| Crystal | Functional | Remark | ΦBn [eV] |
|---|---|---|---|
| cubic VN (100)/tetragonal AgAuF4 (110) interface | ML-r2SCAN+rVV10 with HSE06 band edges | this method failed a lab check | 0.85 |
| bcc Ta (110)/rocksaline MgMoN2 (10-10) interface | ML-r2SCAN+rVV10 with HSE06 band edges | this method failed a lab check | 1.33 |
| β-Mo2N (001)/orthorhombic Mg2SiO4 (010) interface | ML-r2SCAN+rVV10 with HSE06 band edges | this method failed a lab check | 2.12 |
| tetragonal YSi2 (001)/cubic BaZrO3 (100) interface | ML-r2SCAN+rVV10 with HSE06 band edges | this method failed a lab check | 1.23 |
| tetragonal Zr3Te (101)/tetragonal BaSrTi2O6 (100) [perovskite (110)] interface | ML-r2SCAN+rVV10 with HSE06 band edges | this method failed a lab check | 0.02 |
| tetragonal CuMnAs (001)/rhombohedral BaTiF6 (11-20) interface | ML-r2SCAN+rVV10 with HSE06 band edges | this method failed a lab check | 0.52 |
| β-Ta2N (11-2-1)/cubic SiGe (110) interface | ML-r2SCAN+rVV10 with HSE06 band edges | this method failed a lab check | 0.79 |
| orthorhombic Cr3C2 (001)/trigonal CaZn2P2 (0001) interface | ML-r2SCAN+rVV10 with HSE06 band edges | this method failed a lab check | 0.57 |
| α-Pt2Si (100)/tetragonal Zn3P2 (100) interface, lattice match 2 | ML-r2SCAN+rVV10 with HSE06 band edges | this method failed a lab check | 0.84 |
| P63/mmc Ti2GaC(10-10) on P63/mmc GaS(0001) | ML-r2SCAN+rVV10 with HSE06 band edges | this method failed a lab check | 0.36 |
| tetragonal NbAs (103)/orthorhombic AlInN2 (010) [wurtzite (10-10)] interface | ML-r2SCAN+rVV10 with HSE06 band edges | this method failed a lab check | 0.48 |
| cubic NiAl (110)/orthorhombic In4Se3 (100) interface | ML-r2SCAN+rVV10 with HSE06 band edges | this method failed a lab check | 0.09 |